However they are worded, all statements below give machine-learned estimates of the named method's results, not calculations or measurements. Some random noise has been added.

Modelling a film of Tl(0001) on PtSi(011) (MnP structure) with a sheet density of 2.6e14 Cl atoms per cm² at the interface (remark: not checked against measurements) with estimated r2SCAN, one finds that the work of separation after relaxation is 0.6 J/m².
With exchange and correlation described by estimated r2SCAN+rVV10, the relaxed work of separation (impurity left on the energetically preferred surface) for the interface between Cu(001) and anti-anatase-type Mo2N(001) containing 0.77 ML of O (remark: this method has passed no lab check, and failed one on pairs that react) is 2.2 J/m2.
With estimated r2SCAN, the relaxed interfacial work of separation for an interface holding 5.1e14 atoms/cm² of P between Rh(001) and ZrSiO4(101) (zircon structure) (remark: not checked against measurements) is about 0.81 J/m².
Going by estimated r2SCAN+rVV10, the relaxed adhesion energy (work per area to split the interface, minimized over which surface keeps the impurity) for a layer of Cu(111) on a substrate of Si-ended W5Si3(110) (W5Si3 structure) with Cl impurities at 3.0e14 cm⁻² sandwiched between them (remark: this method has passed no lab check, and failed one on pairs that react) should be 1.1 J/m2.
The interfacial work of separation (both surfaces relaxed, impurity retained by the one that binds it more strongly) obtained with estimated r2SCAN for LiTaO3(10-10) (lithium niobate structure) covered first with 3.6 C atoms per square nanometre and then with Cr(110) (remark: not checked against measurements) is 1.18 J/m².
If you need the work of separation for the interface between Cr(110) and Na2O(111) (antifluorite structure) containing 2.9e14 atoms/cm² of Cl (remark: not checked against measurements), estimated r2SCAN gives 0.1 J/m2.
This section concerns the Ta(110)/bixbyite-type Sc2O3(110) interface with 11.7 atoms of B per square nanometre (remark: this method failed a lab check: a work of adhesion's change between two substrates), whose interfacial work of separation in estimated r2SCAN+rVV10 is 2.0 J/m2.
With estimated r2SCAN+rVV10, the relaxed separation work for the Ni(111)/TiO2(101) (rutile structure) boundary decorated with 10.7 O atoms per square nanometre (remark: this method failed a lab check: a work of adhesion's change between two substrates) is 0.4 J/m².
